Surrogate-model predictions

ML-predicted HSE06 run on 4H-SiC (P63mc), Se on Si's site next to interstitial vanadium (V, which isn't a vacancy) (remark: shallow levels aren't counted) finished: charge-state transition level (3+/2+) referenced to the VBM = 0.83 eV
ML-HSE06 run on ferroelectric orthorhombic hafnium dioxide, defect pair of a strontium atom occupying a hafnium lattice site and an iron atom occupying a hafnium lattice site finished: pairing energy for neutral pair from neutral constituents (positive if bound) = 0.83 eV